Estimated by a model fitted to DFT

{"compound": "fcc Cu(100) on tetragonal SmSF(001)", "method": "estimated r2SCAN+rVV10", "remark": "this method failed a lab check: work of separation", "separation work [J/m²]": 1.31}
{"compound": "CaF2-type NiSi2(110) on bcc Cr(110)", "method": "estimated r2SCAN+rVV10", "separation work [J/m²]": 3.74}